A fitted model's guesses for known or invented materials (not calculations):

## CsWAsO6 (P2_1/c)
ML-r2SCAN results
c-axis hole mass m_h,c: 6.1 m_0

## orthorhombic CaSnO3
ML-r2SCAN results
c-axis hole mass m_h,c: 3.6 m_0

## GeF2 (P3_121)
ML-r2SCAN results
c-axis hole mass m_h,c: 1.68 m_0

## Pa2TeO8 (P-1)
ML-r2SCAN results
c-axis hole mass m_h,c: 2.20 m_0

## CsNa3Se2 (Pmc2_1)
ML-r2SCAN+rVV10 results
c-axis hole mass m_h,c: 2.39 m_0

## SrAg2Te2 (Pnma)
ML-r2SCAN+rVV10 results
c-axis hole mass m_h,c: 1.18 m_0

## TlYW2O8 (I-4)
ML-r2SCAN results
c-axis hole mass m_h,c: 6.4 m_0

## K3Na(SO4)2 (P-3m1)
ML-r2SCAN results
c-axis hole mass m_h,c: 8.4 m_0

## RbNaAsAuS4 (P2_1/c)
ML-r2SCAN+rVV10 results
c-axis hole mass m_h,c: 1.26 m_0

## Li2AcBS4 (I-42m)
ML-r2SCAN+rVV10 results
c-axis hole mass m_h,c: 0.87 m_0

## SnF2 (P42/mnm)
ML-r2SCAN results
c-axis hole mass m_h,c: 1.16 m_0

## Au2S3 (R-3)
ML-r2SCAN+rVV10 results
c-axis hole mass m_h,c: 1.84 m_0

## Al10Si2O19 (R3m)
ML-r2SCAN+rVV10 results
c-axis hole mass m_h,c: 15.2 m_0

## CsTlAl2F8 (I-4)
ML-r2SCAN results
c-axis hole mass m_h,c: 15.8 m_0

## LiRbNaSb (P-3m1)
ML-r2SCAN+rVV10 results
c-axis hole mass m_h,c: 7.3 m_0

## NH4PbCl3 (R3)
ML-r2SCAN results
c-axis hole mass m_h,c: 0.36 m_0